Estimated by a model fitted to DFT

## orthorhombic HfSi<sub>2</sub>(010)/rhombohedral B(01-12)
ML-estimated r2SCAN+rVV10 results
remark: this method failed a lab check: work of separation
ideal work of separation: 4.6 J/m2

## rhombohedral TlSbTe<sub>2</sub>(10-14)/cubic K<sub>2</sub>O(110)
ML-estimated r2SCAN+rVV10 results
ideal work of separation: 0.7 J/m2

## bcc W(110)/tetragonal BaWO<sub>4</sub>(101)
ML-estimated r2SCAN+rVV10 results
remark: this method failed a lab check: work of separation
ideal work of separation: 0.7 J/m2

## hexagonal Tm(0001)/rhombohedral B<sub>6</sub>As(0001)
ML-estimated r2SCAN+rVV10 results
remark: this method failed a lab check: work of separation
ideal work of separation: 3.9 J/m2

## cubic AgCl(100)/cubic SnF<sub>3</sub>(100)
ML-estimated r2SCAN+rVV10 results
ideal work of separation: 0.3 J/m2

## CuZn(110) on HfSi(111) (FeB structure)
ML-estimated r2SCAN+rVV10 results
remark: this method has passed no lab check, and failed one on pairs that react
ideal work of separation: 2.6 J/m2

## CsCl-type LiTl(110)/hexagonal Cr<sub>2</sub>AlC(0001)
ML-estimated r2SCAN+rVV10 results
ideal work of separation: 2.6 J/m2

## tetragonal WSi<sub>2</sub>(001)/cubic TiW(100) [bcc (100)]
ML-estimated r2SCAN+rVV10 results
ideal work of separation: 5.4 J/m2

## Ga(010) bonded to Si-terminated FeSi-type CoSi(111)
ML-estimated r2SCAN+rVV10 results
remark: this method has passed no lab check, and failed one on pairs that react
ideal work of separation: 2.9 J/m2

## hexagonal ZrB<sub>2</sub>(0001)/bcc Li(110)
ML-estimated r2SCAN+rVV10 results
ideal work of separation: 3.7 J/m2

## cubic FeCo(110)/hexagonal WS<sub>2</sub>(0001)
ML-estimated r2SCAN+rVV10 results
remark: this method failed a lab check: work of separation
ideal work of separation: 1.1 J/m2

## B2 VTc(110)/orthorhombic ZrSi(001)
ML-estimated r2SCAN+rVV10 results
ideal work of separation: 4.1 J/m2

## cubic TiRu(110)/rhombohedral CuGaO<sub>2</sub>(01-12)
ML-estimated r2SCAN+rVV10 results
remark: this method failed a lab check: work of separation
ideal work of separation: 2.2 J/m2

## C2/m Y2Si2O7(110) on R-3c NdAlO3(01-12)
ML-estimated r2SCAN+rVV10 results
ideal work of separation: 2 J/m2

## cubic Nb<sub>3</sub>Pt(110)/hexagonal WC(10-10)
ML-estimated r2SCAN+rVV10 results
ideal work of separation: 5.5 J/m2

## antiperovskite Ti<sub>3</sub>AlN(110)/orthorhombic Si<sub>2</sub>CN<sub>4</sub>(100)
ML-estimated r2SCAN+rVV10 results
remark: this method failed a lab check: work of separation
ideal work of separation: 2.8 J/m2

## Cu(111) on CaF2(110) (fluorite structure)
ML-estimated r2SCAN+rVV10 results
remark: this method failed a lab check: a work of adhesion's change between two substrates
ideal work of separation: 0.5 J/m2

## orthorhombic Co<sub>2</sub>Si(101)/cubic YZn(100)
ML-estimated r2SCAN+rVV10 results
ideal work of separation: 3.8 J/m2

## Cmcm Pd3Te2(010) on Fm-3m HfB12(110)
ML-estimated r2SCAN+rVV10 results
ideal work of separation: 2.7 J/m2

## rhombohedral Y<sub>6</sub>WO<sub>12</sub>(01-12)/tetragonal MnF<sub>2</sub>(100)
ML-estimated r2SCAN+rVV10 results
ideal work of separation: 1.1 J/m2

## Fm-3m CeO2(111) on P63/mmc WS2(0001)
ML-estimated r2SCAN+rVV10 results
ideal work of separation: 0.4 J/m2

## tetragonal TiAlN<sub>2</sub>(001) [rock salt (100)]/tetragonal CoPt(001)
ML-estimated r2SCAN+rVV10 results
ideal work of separation: 3.1 J/m2

## orthorhombic YGe<sub>3</sub>(010)/orthorhombic Sc<sub>2</sub>Te<sub>3</sub>(001)
ML-estimated r2SCAN+rVV10 results
remark: this method failed a lab check: work of separation
ideal work of separation: 1.1 J/m2

## hexagonal Pd<sub>2</sub>Si(11-21)/CsCl-type NdCd(111)
ML-estimated r2SCAN+rVV10 results
ideal work of separation: 2.6 J/m2

## fluorite-type HgF<sub>2</sub>(100)/tetragonal KN<sub>3</sub>(112)
ML-estimated r2SCAN+rVV10 results
ideal work of separation: 0.7 J/m2

## cubic Ba<sub>3</sub>SnO(110)/cubic SrMnO<sub>3</sub>(100)
ML-estimated r2SCAN+rVV10 results
remark: this method failed a lab check: work of separation
ideal work of separation: 2 J/m2

## Pnma SrHfO3(010) on Pca21 CoAsS(010)
ML-estimated r2SCAN+rVV10 results
ideal work of separation: 1.1 J/m2

## monoclinic MoO<sub>2</sub>(10-1)/fcc Au(110)
ML-estimated r2SCAN+rVV10 results
ideal work of separation: 0.8 J/m2

## cubic Sc<sub>3</sub>InN(100)/rhombohedral Ti<sub>8</sub>C<sub>5</sub>(0001)
ML-estimated r2SCAN+rVV10 results
ideal work of separation: 3.5 J/m2

## cubic Nb<sub>3</sub>Sn(111)/trigonal Ge<sub>2</sub>Sb<sub>2</sub>Te<sub>5</sub>(0001)
ML-estimated r2SCAN+rVV10 results
remark: this method failed a lab check: work of separation
ideal work of separation: 2.3 J/m2

## C2/m NbTe2(10-1) on R-3c ZnCO3(10-14)
ML-estimated r2SCAN+rVV10 results
remark: this method failed a lab check: work of separation
ideal work of separation: 0.3 J/m2

## hexagonal Re(10-11)/cubic LaRh<sub>2</sub>(111)
ML-estimated r2SCAN+rVV10 results
ideal work of separation: 3.6 J/m2